Surrogate-model predictions

zinc-blende GaAs, substitutional C on the As site next to the Ti_Ga substitutional defect; ML-estimated HSE06; fixed-charge binding energy for C_As(-1) + Ti_Ga(0) → C_As–Ti_Ga(-1) 0.07 eV
bixbyite In2O3, nearest-neighbour configuration of the B-on-In substitution and the Mg-on-In substitution; ML-predicted HSE06; binding energy (positive if they attract) (B_In(+1) + Mg_In(0) → B_In–Mg_In(+1)) 0.55 eV
silicon, Te_Si-Li_i pair; surrogate HSE06; binding energy, neutral complex from neutral partners 0.43 eV
zinc-blende InP, tantalum at an indium site next to a missing phosphorus atom; ML-estimated HSE06; charge-conserving binding energy for Ta_In(+2) + v_P(+1) → Ta_In–v_P(+3) -0.42 eV
monoclinic HfO2, Si_Hf-Fe_i complex; surrogate HSE06; reaction energy gain for Si_Hf(0) + Fe_i(+2) → Si_Hf–Fe_i(+2) 1.48 eV
α-Al2O3, single As atom replacing Al next to one Na atom in place of a host Al atom; surrogate HSE06; pair binding energy (As_Al(+2) + Na_Al(0) → As_Al–Na_Al(+2)) 0.76 eV
α-quartz SiO2 (space group P3221), P_Si-H_i complex; ML-estimated HSE06; energy released by the reaction P_Si(-1) + H_i(-1) → P_Si–H_i(-2) 0.09 eV
β-Si3N4, nearest-neighbor pair of a Fe atom at an interstitial site and K substituting for Si; ML-predicted HSE06; binding energy in the neutral charge state 4.48 eV
4H-SiC (space group P63mc), Cl substituting for Si next to the Se_Si substitutional defect; estimated HSE06; binding energy at E_F = the conduction band's bottom 1.25 eV
MgO (space group Fm-3m), nearest-neighbour pair of the B-on-Mg substitution and one Mn atom in place of a host Mg atom; estimated HSE06; charge-neutral pair binding energy 1.39 eV
litharge-type SnO, substitutional K on the Sn site adjacent to the C interstitial; ML-HSE06; binding energy with pair and constituents neutral 1.22 eV
monoclinic ZrO2, extra Na atom between lattice sites immediately neighbouring a vacant Zr site; surrogate HSE06; reaction energy gain for v_Zr(0) + Na_i(+1) → v_Zr–Na_i(+1) 1.68 eV